Estimates, from a fitted model

For each compound: ML-estimated static dielectric constant; ML-estimated formation enthalpy [eV/atom]
BaHfGe₃O₉ = 9.3 -2.60
Al₄Sm₃Sr₃PO₁₆ = 16.1 -3.53
MgTa₂ZrSe₈ = 39.7 -1.07
orthorhombic TlBrO₃ (Pnma) = 16.2 -0.33
Er2TiO5 = 14.8 -3.73
Sr₂Mg₀.₉Zn₀.₁WO₆ = 19.2 -2.98
Yb₂H₁₆Te₃S₂₀ = 8.8 -0.39
CuPbO₂ = 18.7 -0.95